ML estimates for materials that may not exist

We ran ML-r2SCAN on the (Al_Ru + Ru_Al) defect complex in AlSiRu [No. 8] (charge: 0) and found that its defect formation energy E$_{form}$ of a closely spaced antisite pair is 2.28 eV.
When the (Ba_Au + Au_Ba) defect complex in Ba$_{2}$AuAs [No. 63] (charge: 0) is calculated with ML-r2SCAN, the defect formation energy E$_{form}$ of a closely spaced antisite pair is 2.67 eV.
When Mg and W on each other's sites in MgWO4 [P-1] (charge: 0) is calculated with ML-r2SCAN, the defect formation energy E$_{form}$ of a closely spaced antisite pair is 4.72 eV.
When the (Ga_Ge + Ge_Ga) defect complex in Sr$_{3}$Ga$_{2}$Ge$_{2}$ [No. 71] (charge: 0) is calculated with ML-r2SCAN, the defect formation energy E$_{form}$ of a closely spaced antisite pair is 0.46 eV.
We ran ML-r2SCAN on the (Ti_La + La_Ti) defect complex in La$_{3}$TiO$_{4}$Cl$_{5}$ [No. 62] (charge: 0) and found that its defect formation energy E$_{form}$ of a closely spaced antisite pair is 3.55 eV.
We ran ML-r2SCAN on the (Na_Zn + Zn_Na) defect complex in NaZn$_{2}$AlSe$_{4}$ [No. 121] (charge: 0) and found that its defect formation energy E$_{form}$ of a closely spaced antisite pair is 0.73 eV.
When the (Bi_Ag + Ag_Bi) defect complex in AgBiF$_{4}$ [No. 88] (charge: 0) is calculated with ML-r2SCAN, the defect formation energy E$_{form}$ of a closely spaced antisite pair is 1.20 eV.
We ran ML-r2SCAN on the (Fe_Ti + Ti_Fe) defect complex in FeTi$_{4}$O$_{8}$ [No. 12] (charge: 0) and found that its defect formation energy E$_{form}$ of a closely spaced antisite pair is 0.54 eV.
When Ir and V on each other's sites in SrCaV4Ir2Rh2 [P-3m1] (charge: 0) is calculated with ML-r2SCAN, the defect formation energy E$_{form}$ of a closely spaced antisite pair is 1.25 eV.
When the (Co_Sb + Sb_Co) defect complex in YCoSb$_{2}$ [No. 129] (charge: 0) is calculated with ML-r2SCAN, the defect formation energy E$_{form}$ of a closely spaced antisite pair is 3.09 eV.
We ran ML-r2SCAN on the (Mn_Pd + Pd_Mn) defect complex in MnPd [No. 123] (charge: 0) and found that its defect formation energy E$_{form}$ of a closely spaced antisite pair is 1.31 eV.
When the (H_C + C_H) defect complex in C$_{3}$H$_{8}$NaO$_{6}$P [No. 14] (charge: 0) is calculated with ML-r2SCAN, the defect formation energy E$_{form}$ of a closely spaced antisite pair is 0.88 eV.
We ran ML-r2SCAN on Zr and Pb on each other's sites in PbZr2N2 [P4/nmm] (charge: 0) and found that its defect formation energy E$_{form}$ of a closely spaced antisite pair is 4.80 eV.
We ran ML-r2SCAN on the (Ni_Sc + Sc_Ni) defect complex in ScNiP [No. 62] (charge: 0) and found that its defect formation energy E$_{form}$ of a closely spaced antisite pair is 3.89 eV.
We ran ML-r2SCAN on the (W_Ir + Ir_W) defect complex in Ir$_{3}$W [No. 223] (charge: 0) and found that its defect formation energy E$_{form}$ of a closely spaced antisite pair is 1.39 eV.
When the (Al_La + La_Al) defect complex in LaAlSi$_{2}$ [No. 156] (charge: 0) is calculated with ML-r2SCAN, the defect formation energy E$_{form}$ of a closely spaced antisite pair is 2.87 eV.
We ran ML-r2SCAN on the (Cu_Si + Si_Cu) defect complex in Hg$_{5}$Cu$_{4}$Si$_{4}$ [No. 87] (charge: 0) and found that its defect formation energy E$_{form}$ of a closely spaced antisite pair is 0.51 eV.
We ran ML-r2SCAN+rVV10 on the (Sb_O + O_Sb) defect complex in Zr$_{4}$NbMo$_{12}$SbO$_{48}$ [No. 157] (charge: 0) and found that its defect formation energy E$_{form}$ of a closely spaced antisite pair is 5.33 eV.
We ran ML-r2SCAN on the (K_Nb + Nb_K) defect complex in K$_{3}$NbO$_{4}$ [No. 217] (charge: 0) and found that its defect formation energy E$_{form}$ of a closely spaced antisite pair is 3.69 eV.
When the (Cu_Sb + Sb_Cu) defect complex in Pt$_{5}$CuSb$_{3}$ [No. 193] (charge: 0) is calculated with ML-r2SCAN, the defect formation energy E$_{form}$ of a closely spaced antisite pair is 0.90 eV.
When the (Li_Ti + Ti_Li) defect complex in Li$_{4}$TiS$_{4}$ [No. 121] (charge: 0) is calculated with ML-r2SCAN, the defect formation energy E$_{form}$ of a closely spaced antisite pair is 2.12 eV.
When the (C_N + N_C) defect complex in Al$_{8}$C$_{3}$N$_{4}$ [No. 166] (charge: 0) is calculated with ML-r2SCAN, the defect formation energy E$_{form}$ of a closely spaced antisite pair is -1.03 eV.
When the (O_Ga + Ga_O) defect complex in Rh2O3(II)-type Ga$_{2}$O$_{3}$ (charge: 0) is calculated with ML-r2SCAN, the defect formation energy E$_{form}$ of a closely spaced antisite pair is 10.31 eV.
When the (Ca_Gd + Gd_Ca) defect complex in CaGd$_{2}$O$_{4}$ [No. 62] (charge: 0) is calculated with ML-r2SCAN, the defect formation energy E$_{form}$ of a closely spaced antisite pair is 0.58 eV.
When the (Pd_Bi + Bi_Pd) defect complex in Bi$_{8}$PdSi$_{7}$O$_{28}$ [No. 1] (charge: 0) is calculated with ML-r2SCAN, the defect formation energy E$_{form}$ of a closely spaced antisite pair is 1.54 eV.
We ran ML-r2SCAN on Sb and Ca on each other's sites in CaSb [Pnma] (charge: 0) and found that its defect formation energy E$_{form}$ of a closely spaced antisite pair is 3.92 eV.
We ran ML-r2SCAN on N and S on each other's sites in Sc6NS2 [C2/m] (charge: 0) and found that its defect formation energy E$_{form}$ of a closely spaced antisite pair is 1.14 eV.
When the (Cu_Ga + Ga_Cu) defect complex in CuGaSe$_{2}$ [No. 122] (charge: 0) is calculated with ML-r2SCAN, the defect formation energy E$_{form}$ of a closely spaced antisite pair is 0.99 eV.
We ran ML-r2SCAN+rVV10 on the (Ge_Si + Si_Ge) defect complex in Cd$_{2}$GeSiAs$_{4}$ [No. 82] (charge: 0) and found that its defect formation energy E$_{form}$ of a closely spaced antisite pair is 0.02 eV.
We ran ML-r2SCAN on the (Ca_Se + Se_Ca) defect complex in Ca$_{3}$SeS$_{2}$ [No. 71] (charge: 0) and found that its defect formation energy E$_{form}$ of a closely spaced antisite pair is 9.35 eV.
When Ge and Al on each other's sites in ZnAl2GeAs4 [I-4] (charge: 0) is calculated with ML-r2SCAN, the defect formation energy E$_{form}$ of a closely spaced antisite pair is 0.58 eV.
When the (As_Mg + Mg_As) defect complex in MgAs$_{2}$S$_{4}$ [No. 227] (charge: 0) is calculated with ML-r2SCAN, the defect formation energy E$_{form}$ of a closely spaced antisite pair is 1.04 eV.